Learned estimates of DFT results for materials that may not exist.

Formula & Symmetry & Functional & Estimated band gap [eV] \\
\hline
Al2HfSe5 & Cmcm & ML-r²SCAN+rVV10 & 1.00 \\